# Estimates from a network trained on simulations

With ML-r²SCAN, we obtain for Zn<sub>5</sub>Se<sub>4</sub>S [I-4, #82] a hole mass of 0.7 m_e.

Calculations on AsSeS glass (atomic ratio As:Se:S = 5:72:23) with ML-r²SCAN+rVV10 (remark: a learned potential made the glass) yield a Young's modulus of 11 GPa.

Calculations on CsNaMg<sub>2</sub>P<sub>2</sub> [P4mm, #99] with ML-r²SCAN+rVV10 yield a mean electron effective mass of 0.3 electron masses.

With ML-HSE, we obtain for AlTlNi<sub>4</sub>Ag<sub>2</sub>Se<sub>8</sub> [I-42m, #121] an electronic permittivity of 10.

Calculations on Y2Mg [P-3m1] with ML-r²SCAN yield a formation energy of 0.0 eV per atom.

Calculations on KRbCo<sub>2</sub>Br<sub>8</sub> [I4<sub>1</sub>22, #98] with ML-r²SCAN+U+rVV10 yield a mean electron effective mass of 24 electron masses.

Calculations on Ba<sub>13</sub>Zr<sub>12.1</sub>Ca<sub>8.5</sub>Ge<sub>6.9</sub>O<sub>59.5</sub> glass with ML-r²SCAN (remark: a learned potential made the glass) yield a static dielectric constant of 15.

Calculations on YNiRhIn [Pmma, #51] with ML-r²SCAN yield a plasma frequency of 4.0 eV.

With ML-r²SCAN+rVV10, we obtain for H<sub>8</sub>C<sub>7</sub>N<sub>2</sub>O<sub>3</sub> [P1, #1] a formation energy of -0.3 eV per atom.

Calculations on a Be-on-N antisite defect in Be<sub>4</sub>MoN<sub>4</sub> [P6<sub>3</sub>mc, #186] with ML-r²SCAN with HSE06 band edges (remark: further charges may be stable) yield a transition level above valence band (+1/0) of 0.8 eV.

With ML-r²SCAN, we obtain for a NiRh<sub>7</sub>(111) slab [Fm-3m, #225] an adsorption energy of CO by r2SCAN of -2.2 eV.

Calculations on Mg<sub>5</sub>ZnIn<sub>4</sub> [P4/mmm, #123] with ML-r²SCAN yield a shear modulus of 15 GPa.

With ML-r²SCAN, we obtain for the (331) face of Zr2ReSn [Fm-3m, No. 225] a surface energy of 1.3 J/m².

With ML-r²SCAN, we obtain for a film of BaSi<sub>6</sub> on InAlP<sub>2</sub>(001) an interface energy of -0.7 J/m².

With ML-r²SCAN, we obtain for Ge<sub>14.3</sub>W<sub>14.3</sub>O<sub>71.4</sub> glass (remark: a learned potential made the glass) a static dielectric constant of 8.

Calculations on a-Sc<sub>0.7</sub>Al<sub>0.3</sub>O<sub>0.91</sub>N<sub>0.39</sub> on a 4H-SiC substrate with ML-r²SCAN with hybrid band edges (remark: a learned potential made the glass; this method failed a lab check) yield an electron barrier of 0.4 eV.